Ba2Ca3Ag2 (C2/m) by ML-r2SCAN meta-GGA => elastic constant C33 28 GPa
TiVB (Cmcm) by ML-r2SCAN meta-GGA => elastic constant C33 354 GPa
intermetallic HfPt6Zn (P4/mmm, #123) by ML-r2SCAN meta-GGA => elastic constant C33 325 GPa
ErNiAl4 (Cmcm) by ML-r2SCAN meta-GGA => elastic constant C33 164 GPa
yttrium zinc germanide Y2Zn2Ge (C2/m, #12) by ML-r2SCAN meta-GGA => elastic constant C33 138 GPa
NiInIO6 (P42nm, #102) by ML-r2SCAN meta-GGA => elastic constant C33 354 GPa
Ta6Co7 (R-3m) by ML-r2SCAN meta-GGA => elastic constant C33 382 GPa
barium strontium sulfide Ba4Sr2S7 (Cmcm, #63) by ML-r²SCAN+rVV10 => elastic constant C33 79 GPa
Si5H8C10NO2F3 (P-1, #2) by ML-r²SCAN+rVV10 => elastic constant C33 30 GPa
strontium tantalum iridium oxide SrTaIrO6 (P42nm, #102) by ML-r²SCAN+U => elastic constant C33 307 GPa
Ti6In4SnPd6Ru5 (Imm2, #44) by ML-r2SCAN meta-GGA => elastic constant C33 254 GPa
BaLa5MgAgSe10 (P-42m, #111) by ML-r²SCAN+rVV10 => elastic constant C33 99 GPa